Q: What does ML-r2SCAN+rVV10 give for SrAgN (strontium silver nitride) (space group C2/m)?
A: The elastic modulus c11 is 85 GPa.

Task: estimate the ML-r2SCAN+rVV10 result for Ca₃Ce₂ThAs₆ (calcium cerium thorium arsenide) (space group C2/m).
Answer: estimated minimum direct band gap 0.78 eV